Estimated by a model fitted to DFT

With estimated r2SCAN+rVV10, we obtain for PdCu3(110) (Pm-3m) deposited on MgSe2(110) (Pa-3) (remark: this method failed a lab check: work of separation) a work of interfacial separation of 2.13 J/m2. With estimated r2SCAN+rVV10, we obtain for CaO2H2(0001) (P-3m1) deposited on lead sulfide (100) (Fm-3m) a work of interfacial separation of 0.34 J/m2. With estimated r2SCAN+rVV10, we obtain for Ru5Si3(100) (Pbam) deposited on aluminum(110) (Fm-3m) a work of interfacial separation of 4.08 J/m2. With estimated r2SCAN+rVV10, we obtain for barium germanate (001) (P212121) deposited on lanthanum oxybromide (001) (P4/nmm) a work of interfacial separation of 0.27 J/m2. Calculations on praseodymium oxyselenide (0001) (P-3m1) deposited on barium telluride (100) (Fm-3m) with estimated r2SCAN+rVV10 yield a work of interfacial separation of 0.54 J/m2. Calculations on I4mm Pb2ZrTiO6(110) [perovskite (100)] on P63/mmc InGaO3(11-20) with estimated r2SCAN+rVV10 yield a work of interfacial separation of 2.1 J/m2. With estimated r2SCAN+rVV10, we obtain for dihafnium silicide (211) (I4/mcm) deposited on copper gallium oxide (01-12) (R-3m) (remark: this method failed a lab check: work of separation) a work of interfacial separation of 2.13 J/m2. Calculations on LaPd3(100) (Pm-3m) deposited on Zr3Al3C5(0001) (P63/mmc) with estimated r2SCAN+rVV10 yield a work of interfacial separation of 3.71 J/m2.